ML estimates for possibly hypothetical materials (not simulated directly).

At the ML-HSE06 level, V_As in magnesium silicon arsenide (I4̄2d, No. 122) (remark: further charges may be stable) shows a (+/0) charge transition level above the VBM of 0.66 eV. According to ML-HSE06, S_In in InYS₃ (P2₁/m, No. 11) (remark: further charges may be stable) has a (+/0) charge transition level above the VBM of 1.16 eV. According to ML-HSE06, As vacancy in BeTiAs2 (I-42d) (remark: further charges may be stable) has a (+/0) charge transition level above the VBM of 0.78 eV. According to ML-r²SCAN+rVV10 with HSE06 band edges, Al_Mg in Mg₃Se₂S (Cc, No. 9) (remark: further charges may be stable) has a (+/0) charge transition level above the VBM of 3.64 eV. According to ML-HSE06, V_As in Ba₅SbAsO₂ (Pnma, No. 62) (remark: further charges may be stable) has a (+/0) charge transition level above the VBM of 1.47 eV. According to ML-HSE06, N_O in Be₂Na₄K₂O₅ (P4₂/mnm, No. 136) (remark: further charges may be stable) has a (+/0) charge transition level above the VBM of 0.19 eV. According to ML-HSE06, O vacancy in TeSeO (P21/c) (remark: further charges may be stable) has a (+/0) charge transition level above the VBM of 0.79 eV. At the ML-r²SCAN with HSE06 band edges level, Br_O in Ge₂SiO₆ (C2/c, No. 15) (remark: further charges may be stable) shows a (+/0) charge transition level above the VBM of 3.83 eV. At the ML-r²SCAN with HSE06 band edges level, Br_O in perovskite yttrium orthoscandate (remark: further charges may be stable) shows a (+/0) charge transition level above the VBM of 5.53 eV. According to ML-r²SCAN with HSE06 band edges, F on O's site in CdV3O7 (Pnma) (remark: further charges may be stable) has a (+/0) charge transition level above the VBM of 1.98 eV. According to ML-r²SCAN+rVV10 with HSE06 band edges, Ge_In in GaInAs₂ (P4̄m2, No. 115) (remark: further charges may be stable) has a (+/0) charge transition level above the VBM of 0.69 eV. According to ML-r²SCAN+rVV10 with HSE06 band edges, Cl_S in zirconium trisulphide (P2₁/m, No. 11) (remark: further charges may be stable) has a (+/0) charge transition level above the VBM of 1.89 eV. At the ML-HSE06 level, Hᵢ in Cd₃MgO₄ (P4̄3m, No. 215) (remark: further charges may be stable) shows a (+/0) charge transition level above the VBM of 1.82 eV. According to ML-r²SCAN with HSE06 band edges, interstitial K in K2BaO2 (Pbcn) (remark: further charges may be stable) has a (+/0) charge transition level above the VBM of 3.25 eV. According to ML-r²SCAN with HSE06 band edges, N_O in MgRbBO₃ (C2/m, No. 12) (remark: further charges may be stable) has a (+/0) charge transition level above the VBM of 0.44 eV. At the ML-HSE06 level, Al_Si in SiSeS (C2/m, No. 12) (remark: further charges may be stable) shows a (+/0) charge transition level above the VBM of 0.16 eV. According to ML-r²SCAN with HSE06 band edges, Oᵢ in yttrium orthoarsenate (Cmcm, No. 63) (remark: further charges may be stable) has a (+/0) charge transition level above the VBM of 1.74 eV. At the ML-DD-RSH-CAM level, Si on Ga's site in CuGaO2 (R-3m) (remark: further charges may be stable) shows a (+/0) charge transition level above the VBM of 3.19 eV. According to ML-HSE06, In_Ca in InCa₃Na₃P₄ (P6₃mc, No. 186) (remark: further charges may be stable) has a (+/0) charge transition level above the VBM of 1.13 eV. At the ML-r²SCAN+rVV10 with HSE06 band edges level, O on N's site in Ba3N14 (P21/c) (remark: further charges may be stable) shows a (+/0) charge transition level above the VBM of 1.94 eV. At the ML-HSE06 level, Hf on Sc's site in Sc3GaTe6 (Cmc21) (remark: further charges may be stable) shows a (+/0) charge transition level above the VBM of 1.10 eV. According to ML-r²SCAN with HSE06 band edges, C_N in H₁₁C₄N₅O₂ (Ama2, No. 40) (remark: further charges may be stable) has a (+/0) charge transition level above the VBM of 1.20 eV. At the ML-r²SCAN+rVV10 with HSE06 band edges level, Yᵢ in YRbS₂ (R3̄m, No. 166) (remark: further charges may be stable) shows a (+/0) charge transition level above the VBM of 3.06 eV. According to ML-HSE06, S_Si in silicon(IV) sulfide (P4₂/nmc, No. 137) (remark: further charges may be stable) has a (+/0) charge transition level above the VBM of 0.73 eV.